{"compound": "monoclinic Cs5FeGe2O8", "space_group": "C2, no. 5", "method": "ML-r²SCAN+U shifted to the HSE06 gap", "birefringence at 589 nm": 0.04}
{"compound": "monoclinic CrInS3", "space_group": "P21/m, no. 11", "method": "ML-r²SCAN+rVV10 shifted to the HSE06 gap", "birefringence at 589 nm": 0.4}
{"compound": "orthorhombic LaSbTe4", "space_group": "Cmc21, no. 36", "method": "ML-r²SCAN+rVV10 shifted to the HSE06 gap", "birefringence at 589 nm": 0.7}
{"compound": "BaNiAs4O8", "space_group": "R3m", "method": "ML-r²SCAN+rVV10 shifted to the HSE06 gap", "birefringence at 589 nm": 0.07}
{"compound": "CsPbIO6", "space_group": "P6322", "method": "ML-r²SCAN shifted to the HSE06 gap", "birefringence at 589 nm": 0.10}
{"compound": "C5H7Ga3", "space_group": "P212121", "method": "ML-r²SCAN+rVV10 shifted to the HSE06 gap", "birefringence at 589 nm": 0.08}
{"compound": "orthorhombic H4LiMgRb", "space_group": "Pmmn, no. 59", "method": "ML-r²SCAN shifted to the HSE06 gap", "birefringence at 589 nm": 0.021}
{"compound": "Si10H9BrINAl2", "space_group": "P21", "method": "ML-r²SCAN+rVV10 shifted to the HSE06 gap", "birefringence at 589 nm": 0.21}
{"compound": "YRhTiO5", "space_group": "Cmc21", "method": "ML-r²SCAN shifted to the HSE06 gap", "birefringence at 589 nm": 0.13}
{"compound": "monoclinic CoGdNaO6W", "space_group": "P21, no. 4", "method": "ML-r²SCAN+U shifted to the HSE06 gap", "birefringence at 589 nm": 0.06}
{"compound": "monoclinic BBa4CsO11Pa2", "space_group": "P21/m, no. 11", "method": "ML-r²SCAN shifted to the HSE06 gap", "birefringence at 589 nm": 0.04}
{"compound": "monoclinic AlFKSe2", "space_group": "P21/m, no. 11", "method": "ML-r²SCAN+rVV10 shifted to the HSE06 gap", "birefringence at 589 nm": 0.7}